Estimated by a model fitted to DFT

Calculations on PtGe(001) (Pnma) deposited on ThSe(100) (Fm-3m) with ML-predicted r2SCAN+rVV10 yield an interface separation energy of 1.91 J/m^2.